Estimated by a model fitted to DFT

c-indium oxide, As_O–Te_O pair; ML-HSE06 (remark: shallow levels aren't counted); E(+/3+) - E_VBM: 1.57 eV
alpha-quartz silica (P3₂21), Cuᵢ–Fᵢ pair; ML-predicted HSE06 (remark: shallow levels aren't counted); E(0/+) - E_VBM: 2.53 eV
monoclinic hafnium oxide (P2₁/c), Na_Hf–Kᵢ pair; ML-predicted HSE06; association energy for (Na_Hf–Kᵢ)[0] formed from Na_Hf[-] + Kᵢ[+] (positive means attraction): 1.04 eV
wurtzite gallium nitride, F_N–Ti_Ga pair; estimated HSE06; association energy for neutral defects (positive means attraction): 0.62 eV
molybdenite (molybdenum disulfide) (P6₃/mmc), N_S–Sc_Mo pair; estimated HSE06; association energy for p-type limit, EF = Ev (positive means attraction): 0.59 eV
theta-Al2O3 (C2/m), B on Al's site next to Li on Al's site; estimated HSE06 (remark: shallow levels aren't counted); acceptor ionization energy (-/0): 1.2 eV
wurtzite aluminum nitride (P6₃mc), As_N–Fe_Al pair; estimated HSE06 (remark: shallow levels aren't counted); E(+/2+) - E_VBM: 0.68 eV
MgO (Fm-3m), Se migration by the vacancy mechanism, rock-salt, on O's site, paired with a vacancy of O, charge +2; ML-HSE06; migration barrier: 2.79 eV